Machine-learning estimates, not calculations

| crystal | method | remark | work of separation [J/m²] |
|---|---|---|---|
| Mo(110) grown on CaBr2(110) | ML-r2SCAN+rVV10 | this method failed a lab check: work of separation | 0.64 |
| film of Sr(111) on S-terminated Ti2SC(0001) (211 MAX type) | ML-r2SCAN+rVV10 | this method has passed no lab check, and failed one on pairs that react | 2.36 |
| AgCu2PS4(010) grown on PbS(111) | ML-r2SCAN+rVV10 | - | 0.31 |
| TiSi2(010) [Cmcm] grown on ThOSe(001) | ML-r2SCAN+rVV10 | this method failed a lab check: work of separation | 1.02 |
| KSmS2(0001) grown on TiS2(0001) | ML-r2SCAN+rVV10 | - | 0.39 |
| NdCd(110) grown on rhombohedral Al2O3(01-12) | ML-r2SCAN+rVV10 | this method failed a lab check: work of separation | 1.42 |
| LaPb3(111) grown on Na2S(111) | ML-r2SCAN+rVV10 | this method failed a lab check: work of separation | 0.35 |
| Co2Si(001) grown on ZrGe2(021) | ML-r2SCAN+rVV10 | - | 3.02 |
| WSi2(001) grown on Ba2MgWO6(110) | ML-r2SCAN+rVV10 | this method failed a lab check: work of separation | 1.55 |
| TaS3(10-2) grown on CaO(100) | ML-r2SCAN+rVV10 | this method failed a lab check: work of separation | 0.33 |
| CoB(001) grown on AlN(10-10) | ML-r2SCAN+rVV10 | this method failed a lab check: work of separation | 3.36 |
| TcP3(100) grown on ZnO2H2(001) | ML-r2SCAN+rVV10 | - | 1.25 |
| TiB(101) grown on Hf(10-10) | ML-r2SCAN+rVV10 | - | 5.07 |
| Fm-3m ErAs(100) on P63/mmc InGaO3(11-20) | ML-r2SCAN+rVV10 | this method failed a lab check: work of separation | 1.98 |
| Cmcm ScGe2(010) on I4/mmm Bi2O2Se(103) | ML-r2SCAN+rVV10 | this method failed a lab check: work of separation | 1.77 |
| Pm-3m YPd3(100) on P-3m1 Ti2O(01-11) | ML-r2SCAN+rVV10 | - | 3.6 |